Estimates for ideal, clean interfaces

{"formula": "orthorhombic YF3(010) on cubic CsF(100)", "xc": "surrogate r2SCAN+rVV10", "work of separation (WoS) [J m⁻²]": 0.25}
{"formula": "cubic Co2MnGe(111) on orthorhombic CaAg(001)", "xc": "surrogate r2SCAN+rVV10", "work of separation (WoS) [J m⁻²]": 2.82}
{"formula": "La(111) deposited on Sr-ended SrSnO3(010)", "xc": "surrogate r2SCAN+rVV10", "remark": "this method failed a lab check: a work of adhesion's change between two substrates", "interfacial cleavage energy [J m⁻²]": 1.44}
{"formula": "cubic Au(100) on cubic OsSi(100)", "xc": "surrogate r2SCAN+rVV10", "remark": "this method failed a lab check: work of separation", "work of separation (WoS) [J m⁻²]": 2.88}